Surrogate-model predictions for known or invented materials (not calculations):

[ML-DFT (r2SCAN)] Sr28Co7Ag4Au (space group Fdd2): universal anisotropy = 0.33
[ML-r2SCAN + spin-orbit coupling] KMg2Zn2As2P (space group P-1): VB spin-splitting coefficient α = 0.0000 eV Å